Approximate values from a learned model:

We ran ML-RPBE on tetragonal Be$_2$CSi$_2$ (110) (P4/mbm) and found that its RPBE-calculated hydrogen adsorption energy ΔE_H* is -0.41 eV.
We ran ML-BEEF-vdW, on RPBE's structures on the (21-31) surface of PuOs3B2 (P6/mmm) and found that its O adsorption energy (BEEF-vdW) is -1.33 eV.
We ran an ML model of the study of adsorption in HSE06 (starting from r2SCAN's structures) on orthorhombic Hf$_3$AlC (010) (Cmcm) and found that its adsorption energy E$_{ads}$ of O at the HSE06 level is -2.89 eV.
When the (101) surface of HfCuSi (Pnma) is calculated with ML-RPBE, the RPBE-calculated hydrogen adsorption energy ΔE_H* is -0.72 eV.
We ran ML-RPBE on the (110) surface of Ba7CaMo8O24 (I-4) and found that its RPBE-calculated oxygen adsorption energy ΔE_O* is -1.30 eV.
We ran ML-RPBE on tetragonal Co$_2$Sn (001) (P4/ncc) and found that its RPBE-calculated hydrogen adsorption energy ΔE_H* is -0.07 eV.
When cubic Ca$_4$Se$_3$ (110) (I$\bar{4}$3d) is calculated with ML-r2SCAN, the r2SCAN E$_{ad}$(CO) is -1.81 eV.
We ran ML-r2SCAN on cubic Co$_2$ZnGa (110) (Fm$\bar{3}$m) and found that its r2SCAN E$_{ad}$(CH$_3$) is 0.43 eV.
When monoclinic Y$_3$Fe$_2$Ge$_4$ (20$\bar{1}$) (C2/m) is calculated with ML-RPBE, the DFT-RPBE CH$_3$ adsorption energy is 0.40 eV.
We ran an ML model of the study of adsorption in HSE06 (starting from r2SCAN's structures) on tetragonal Nb$_5$S$_4$ (110) (I4/m) and found that its adsorption energy E$_{ads}$ of H at the HSE06 level is -0.04 eV.
When hexagonal Ca$_2$SrB$_{18}$ (0001) (P6/mmm) is calculated with ML-RPBE, the RPBE-calculated hydrogen adsorption energy ΔE_H* is -0.96 eV.
We ran an ML model of the study of adsorption in HSE06 (starting from r2SCAN+rVV10's structures) on triclinic B$_2$Cu$_2$GeTe$_4$ (111) (P$\bar{1}$) and found that its adsorption energy E$_{ads}$ of O at the HSE06 level is 0.26 eV.
We ran ML-RPBE on a (111)-oriented surface of cubic elemental gallium (Ga) (Fm$\bar{3}$m) and found that its RPBE-calculated hydrogen adsorption energy ΔE_H* is 0.45 eV.
When tetragonal Hf$_2$TiO$_6$ (110) (P4$_2$/mnm) is calculated with an ML model of the study of adsorption in HSE06 (starting from r2SCAN's structures), the adsorption energy E$_{ads}$ of H at the HSE06 level is -0.32 eV.
We ran ML-RPBE on cubic Zr$_3$Ni$_4$In$_4$ (211) (I$\bar{4}$3m) and found that its RPBE-calculated hydrogen adsorption energy ΔE_H* is -0.75 eV.
We ran ML-RPBE on tetragonal SrCu$_6$La$_2$ (100) (P4/mmm) and found that its RPBE-calculated carbon adsorption energy ΔE_C* is 2.21 eV.
We ran ML-r2SCAN on tetragonal Ti$_4$TaGe$_3$ (101) (I4/mcm) and found that its r2SCAN E$_{ad}$(CO) is -3.18 eV.
We ran ML-RPBE on hexagonal Cu$_{10}$Ge$_3$ (10$\bar{1}$0) (P6$_3$/m) and found that its DFT-RPBE OOH adsorption energy is 3.59 eV.
When monoclinic Ti$_6$(NH$_2$)$_2$P$_5$ (100) (P2$_1$/c) is calculated with ML-r2SCAN, the energy of hydrogen adsorption with the regularized-restored SCAN (r²SCAN) functional is -0.17 eV.
We ran ML-RPBE on triclinic Cu$_2$CdCaSe$_3$Te (011) (P$\bar{1}$) and found that its RPBE-calculated carbon adsorption energy ΔE_C* is 4.09 eV.
We ran ML-RPBE on cubic ZrFe$_3$ (111) (Pm$\bar{3}$m) and found that its RPBE-calculated oxygen adsorption energy ΔE_O* is -1.70 eV.
When orthorhombic Au$_5$Zn$_3$ (151) (Cmmm) is calculated with ML-r2SCAN, the energy of nitrogen adsorption with the regularized-restored SCAN (r²SCAN) functional is 1.71 eV.
We ran an ML model of the study of adsorption in HSE06 (starting from r2SCAN's structures) on the (001) surface of Cs2Hg3Se4 (Ibam) and found that its adsorption energy E$_{ads}$ of S at the HSE06 level is 0.88 eV.
We ran an ML model of the study of adsorption in HSE06+D4 (starting from r2SCAN's structures) on tetragonal Nd$_4$GeTe$_3$ (103) (I4/mmm) and found that its adsorption energy ΔE_H calculated with HSE06+D4 is -0.09 eV.